Surrogate-model predictions

Within estimated r²SCAN+rVV10, the Ga(010)–baddeleyite-type HfO₂(111) interface (remark: this method failed a lab check: a work of adhesion's change between two substrates) is found to have an ideal work of separation (W_sep) of 0.67 J/m^2.

Within estimated r²SCAN+rVV10, the AgMg(110)–ZrSi₂(001) interface (remark: this method has passed no lab check, and failed one on pairs that react) is found to have an ideal work of separation (W_sep) of 1.85 J/m^2.